Surrogate-model predictions

- beta-Ga2O3, Zr on Ga's site next to Zr on Ga's site: ML-estimated HSE06 charge-neutral pair binding energy -0.31 eV
- beta-Si3N4 [P63/m], nearest-neighbor pair of Ga at a N site and B substituting for Si: estimated HSE06 binding energy for all-neutral constituents 3.06 eV
- zinc-blende GaAs, As on Ga's site next to Cd on Ga's site: ML-estimated HSE06 binding energy (positive if they attract) (between neutral defects) 1.19 eV
- diamond cubic Si [Fd-3m], gold on the silicon site paired with a Zn_Si substitution: ML-estimated HSE06 binding energy (attraction positive) for Au_Si(0) + Zn_Si(-1) → Au_Si–Zn_Si(-1) 1.61 eV
- wurtzite AlN, Ti occupying one Al site and Ta at a site normally held by Al on neighbouring sites: ML-predicted HSE06 energy lowering upon pairing, Ta_Al(+1) + Ti_Al(0) → Ta_Al–Ti_Al(+1) 0.63 eV
- monoclinic HfO2, extra C atom between lattice sites with Nb on the Hf sublattice as its nearest neighbour: ML-estimated HSE06 binding energy (positive if they attract) (Nb_Hf(0) + C_i(-2) → Nb_Hf–C_i(-2)) 0.75 eV
- low quartz (SiO2), N_O-Nb_Si pair: ML-estimated HSE06 energy released by the reaction N_O(+1) + Nb_Si(+1) → N_O–Nb_Si(+2) -1 eV
- 4H-SiC [P63mc], complex of Cl in place of one C atom and a Cl_C substitution: ML-estimated HSE06 pair binding energy (Cl_C(-1) + Cl_C(-1) → Cl_C–Cl_C(-2)) 0.63 eV
- bulk hexagonal BN, Li atom occupying a B site next to a vacant N site: surrogate HSE06 binding energy (positive if they attract) (Li_B(0) + v_N(+1) → Li_B–v_N(+1)) 3.75 eV
- hexagonal La2O3, Ge-on-La substitution directly beside the Cl_O substitutional defect: ML-HSE06 binding energy (positive if they attract) (Cl_O(+1) + Ge_La(+1) → Cl_O–Ge_La(+2)) 0.89 eV
- wurtzite GaN, 1NN complex of Mn at an interstitial site with Mn occupying one Ga site: ML-predicted HSE06 binding energy (positive if they attract) (between neutral defects) 2.23 eV
- α-Al2O3 [R-3c], Lu on Al's site next to Ti on Al's site: ML-estimated HSE06 complex binding energy, Lu_Al(0) + Ti_Al(0) → Lu_Al–Ti_Al(0) 0.1 eV
- diamond, Si on C's site next to interstitial Mn: ML-predicted HSE06 pair binding energy (Si_C(0) + Mn_i(+1) → Si_C–Mn_i(+1)) 0.47 eV
- wurtzite ZnO, F on O's site next to N on O's site: estimated HSE06 complex binding energy, F_O(+1) + N_O(+3) → F_O–N_O(+4) -1.25 eV
- α-quartz GeO2 [P3121], Al at a site normally held by Ge in the first coordination shell of Na on the Ge sublattice: surrogate HSE06 binding energy at E_F = mid-gap 0.23 eV
- anatase TiO2 [I41/amd], Sc on Ti's site next to Sc on Ti's site: ML-estimated HSE06 stabilization energy of the pair in Sc_Ti(0) + Sc_Ti(+1) → Sc_Ti–Sc_Ti(+1) 0.51 eV